- YPd$_{2}$Zn [Fm$\bar{3}$m, #225]: ML-r²SCAN bulk resistivity at room temperature 23.0 uOhm cm